Neural-network predictions (not simulated directly)

When monoclinic Ta2O2(Se2O5)(SeO3)2 (Pc) is calculated with ML-HSE, the predicted VBM–CBM gap is 4.25 eV.
We ran ML-GW (G0W0@r2SCAN) on trigonal Ga2SiO5 (P321) and found that its predicted VBM–CBM gap is 6.59 eV.
We ran ML-HSE on BaAl4O7 (C2/c) and found that its predicted VBM–CBM gap is 5.43 eV.
When orthorhombic YAlS3 (Ama2) is calculated with ML-HSE, the predicted VBM–CBM gap is 3.40 eV.
When monoclinic K3SrSc4AsSe7 (Cm) is calculated with ML-HSE, the predicted VBM–CBM gap is 1.53 eV.
We ran ML-HSE on triclinic Cs4Au4Se2SO (P-1) and found that its predicted VBM–CBM gap is 2.77 eV.
When triclinic ScAlN2O8 (P-1) is calculated with ML-HSE, the predicted VBM–CBM gap is 5.23 eV.
We ran ML-HSE on triclinic Mg3Ir2O9 (P-1) and found that its predicted VBM–CBM gap is 1.55 eV.
When tetragonal Na2ZnSnO4 (I-4) is calculated with ML-HSE, the predicted VBM–CBM gap is 3.31 eV.
We ran ML-G0W0 with spin-orbit coupling on Ti3SnRu8O24 (Cc) and found that its predicted VBM–CBM gap is 0.77 eV.
We ran ML-HSE on monoclinic Na3LaI6 (C2/m) and found that its predicted VBM–CBM gap is 4.28 eV.
We ran ML-HSE on Mn11O7F22 (Immm) and found that its predicted VBM–CBM gap is 0.82 eV.